Neural-network predictions for materials that may not exist (not calculations):

At the ML-r²SCAN+rVV10 and r²SCAN level, monoclinic Ba$_{13}$Na$_5$TaSn$_3$P$_{16}$ (Cc) shows a largest longitudinal g of 46 mV m/N.
At the ML-r2SCAN level, Hf3SnO8 (P-43m) shows a total infrared intensity of 11431 km/mol.